Properties predicted by machine learning for real and hypothetical materials (not calculations).

| compound | space group | case | method | ionization potential [eV] |
|---|---|---|---|---|
| CsCaAsF₆ | #63 | (010) face | ML-r²SCAN | 6.17 |
| Ba2GeO4 | P21/c | (001) surface | ML-r2SCAN+rVV10 | 4.29 |
| Zn₃Sb₂O₆ | #2 | (100) face | ML-r²SCAN | 5.96 |
| Sr₃MgO₄ | #62 | (001) face | ML-r2SCAN+rVV10 | 4.14 |
| Rb3Ca5Sn3As4P3 | P63mc | (10-10) surface | ML-r²SCAN | 3.01 |
| C₁₂H₉N₃O₂S | #2 | (010) face | ML-r²SCAN | 5.36 |
| SrSc₂ThO₆ | #155 | (10-10) face | ML-r²SCAN | 5.31 |
| Ag₂MgSnS₄ | #121 | (103) face | ML-r²SCAN | 5.81 |
| Cd₂CuTaS₄ | #31 | (010) face | ML-r2SCAN+rVV10 | 5.36 |
| CaPaO₂N | #140 | (114) face | ML-r²SCAN | 4.03 |
| ZnIn₂SiN₄ | #121 | (102) face | ML-r²SCAN | 5.23 |
| Rb₄Tl₈Sn₉Ge₃P₁₂ | #11 | (100) face | ML-r2SCAN+rVV10 | 3.55 |
| Sr₂TlFe₂₃Ni₇O₄₅ | #4 | (100) face | ML-r2SCAN+U | 5.36 |
| HgGaAlGeAs4 | Pc | (001) surface | ML-r²SCAN | 5.23 |
| KZn₃Pd(PO₄)₃ | #15 | (110) face | ML-r2SCAN+rVV10 | 5.09 |
| LiCu₂O₂ | #62 | (001) face | ML-r²SCAN | 3.83 |